Calculated results with some random noise added

{"compound": "Si", "system": "substitutional Al dopant complexed with a substitutional Ga dopant", "method": "approximate HSE06", "binding energy Eb (Fermi level at the conduction band minimum, > 0 is attractive) [eV]": -0.7}
{"compound": "gallium nitride (GaN)", "system": "Be substitutional on Ga complexed with an In substitutional on Ga", "method": "approximate HSE06", "binding energy Eb (neutral pair from neutral constituents, > 0 is attractive) [eV]": 0.23}
{"compound": "HfSiO4", "space_group": "I41/amd", "system": "La on Hf's site next to interstitial H", "method": "approximate HSE06", "binding energy Eb (neutral pair from neutral constituents, > 0 is attractive) [eV]": 5.73}
{"compound": "4H-SiC", "space_group": "P63mc", "system": "vacancy of C next to a vacancy of C", "method": "approximate HSE06", "binding energy Eb (Fermi level in the middle of the gap, > 0 is attractive) [eV]": 1.32}
{"compound": "zinc-blende GaAs", "space_group": "F-43m", "system": "Ga on As's site next to interstitial H", "method": "approximate HSE06", "binding energy Eb (Ga_As⁰ + H_i⁺¹ → (Ga_As-H_i)⁺¹, > 0 is attractive) [eV]": 1.26}
{"compound": "hafnium zirconium oxide (HfZrO4)", "space_group": "Pc", "system": "N substitutional on O complexed with a Si substitutional on Hf, alloy in an ordered configuration", "method": "approximate HSE06", "binding energy Eb (N_O⁻¹ + Si_Hf⁰ → (N_O-Si_Hf)⁻¹, > 0 is attractive) [eV]": 0.85}
{"compound": "α-Al2O3", "space_group": "R-3c", "system": "Ga substitutional on Al complexed with a Zn substitutional on Al", "method": "approximate HSE06", "binding energy Eb (Fermi level at the valence band maximum, > 0 is attractive) [eV]": -0.23}
{"compound": "alpha-quartz SiO2", "space_group": "P3221", "system": "Sn substitutional on Si complexed with the Na interstitial", "method": "approximate HSE06", "binding energy Eb (neutral pair from neutral constituents, > 0 is attractive) [eV]": 2.94}
{"compound": "2H-WS2", "space_group": "P63/mmc", "system": "N substitutional on S complexed with the W vacancy", "method": "approximate HSE06", "binding energy Eb (N_S⁻¹ + V_W⁻¹ → (N_S-V_W)⁻², > 0 is attractive) [eV]": -0.36}
{"compound": "monoclinic Ga2O3", "system": "Li substitutional on Ga complexed with a Zr substitutional on Ga", "method": "approximate HSE06", "binding energy Eb (neutral pair from neutral constituents, > 0 is attractive) [eV]": 3.44}
{"compound": "monoclinic HfO2", "space_group": "P21/c", "system": "Ba substitutional on Hf complexed with a Nb substitutional on Hf", "method": "approximate HSE06", "binding energy Eb (Ba_Hf⁻² + Nb_Hf⁻¹ → (Ba_Hf-Nb_Hf)⁻³, > 0 is attractive) [eV]": -0.07}
{"compound": "rutile GeO2", "space_group": "P42/mnm", "system": "F on O's site next to N on O's site", "method": "approximate HSE06", "remark": "F_O–N_O(+4) may not be converged", "binding energy Eb (F_O⁺¹ + N_O⁺³ → (F_O-N_O)⁺⁴, > 0 is attractive) [eV]": -0.18}
{"compound": "h-BN", "system": "Mg substitutional on B complexed with a Mg substitutional on B", "method": "approximate HSE06", "remark": "Mg_B–Mg_B can rearrange into a lower defect", "binding energy Eb (Mg_B⁰ + Mg_B⁰ → (Mg_B-Mg_B)⁰, > 0 is attractive) [eV]": 2.88}
{"compound": "zincblende SiGe", "space_group": "F-43m", "system": "B substitutional on Si complexed with a B substitutional on Si, alloy in an ordered configuration", "method": "approximate HSE06", "remark": "B_Si–B_Si(-2) can rearrange into a lower defect; B_Si(-1) can rearrange into a lower defect", "binding energy Eb (Fermi level at the conduction band minimum, > 0 is attractive) [eV]": -0.25}
{"compound": "monoclinic ZrO2", "space_group": "P21/c", "system": "Al on Zr's site next to Y on Zr's site", "method": "approximate HSE06", "remark": "the host may rearrange around Al_Zr–Y_Zr(0)", "binding energy Eb (neutral pair from neutral constituents, > 0 is attractive) [eV]": 2.01}
{"compound": "zinc selenide (ZnSe)", "system": "Se vacancy complexed with the Se vacancy", "method": "approximate HSE06", "binding energy Eb (Fermi level in the middle of the gap, > 0 is attractive) [eV]": 0.2}
{"compound": "romarchite (SnO)", "system": "N substitutional on O complexed with the Sn vacancy", "method": "approximate HSE06", "binding energy Eb (N_O⁻¹ + V_Sn⁻² + 2 h⁺ → (N_O-V_Sn)⁻¹, > 0 is attractive) [eV]": -0.51}